PdNdSr₆NaSe₇ (space group R-3c, No. 167) | ML-DFT (r2SCAN) (remark: 4f levels left out) | non-SOC r2SCAN band gap 1.35 eV
TlSrHBrF₂ (space group C2/c, No. 15) | ML-DFT (r2SCAN) | non-SOC r2SCAN band gap 3.91 eV